Surrogate-model predictions

[ML-predicted HSE06] tetragonal SrTiO3, strontium vacancy beside manganese at a strontium site (remark: shallow levels aren't counted): thermodynamic charge transition level (-2/-3) from the valence band = 3 eV
[estimated HSE06] diamond-cubic Ge in Fd-3m, In on Ge's site next to Si on Ge's site: binding energy of the pair in charge state -1 = 0 eV
[ML-predicted HSE06] monoclinic HfO2 in P21/c, Te on O's site next to a vacancy of O (remark: shallow levels aren't counted): depth of the +8/+6 level below the CBM = 5.24 eV
[ML-predicted HSE06] rutile TiO2, rhenium atom occupying a titanium site next to an O_i interstitial (remark: shallow levels aren't counted): +1/0 ionization level above the VBM = 2.08 eV